Estimates, from a fitted model

For each compound: ML-estimated atomic volume [Å³]; ML-estimated thermal conductivity [W/(m K)]; ML-estimated Young's modulus [GPa]
Nb6Rh2O, 15.51, 12.8, 237
ScCd2, 21.4, 32.0, 95
CaAl2Ge6H10O21, 10.94, 2.28, 70
Sc21Cr8Sb7C12, 15.83, 4.75, 180
H4C4NCl, 11.33, 2.71, 13.3
Ag2SnF6, 14.87, 1.31, 30.6
NiBH6C2Cl2F, 12.19, 1.79, 17.1
HoClSb2O4, 15.89, 2.08, 97
CuNbF7, 13.99, 1.67, 38.0
Cu9Cl2O8F16, 12.69, 1.55, 43.3
CuB2P2H6S12, 17.29, 2.10, 27.2
Ba3Na2V2Cl4O7, 19.43, 1.60, 48.6
Y2ZnFeS5, 20.6, 1.78, 81
K2MnTe2O6, 16.96, 1.28, 49.1
Zr2LaF11, 15.04, 2.20, 81
Mg2PHSe3F2, 19.06, 1.93, 40.3
Lu8Si3S3O27, 11.73, 3.24, 157
Eu4Ti(SeO)4, 18.97, 1.65, 92
Ho0.25Lu0.75, 29.7, 12.0, 69
CuH6ClN2, 10.46, 1.39, 25.6
Rb3As5O9, 19.83, 1.61, 24.8
K4BaW3O12, 17.46, 1.35, 43.7
TlSbH10Si4Se2F6, 15.42, 1.09, 14.9
Al2TeSe4, 26.3, 1.08, 43.1